Neural-network predictions for materials that may not exist (not first-principles results):

Compound & Symmetry & Theory & Magnetization M [μB/atom] \\
\hline
YPtGa₂ & No. 63 & ML-r2SCAN meta-GGA & 0.000 \\